Surrogate-model predictions

Calculations on an Al monovacancy paired with a vanadium interstitial in theta-aluminium oxide with surrogate HSE06 (remark: shallow levels aren't counted) yield a (0/-) charge transition level above the VBM of 2.6 eV.
With ML-predicted HSE06, we obtain for an As dopant on an Al site paired with a C dopant on an Al site (AsAl–CAl) in wurtzite aluminium nitride in P6$_{3}$mc, hexagonal (remark: shallow levels aren't counted) a (3-/5-) charge transition level above the VBM of 5.59 eV.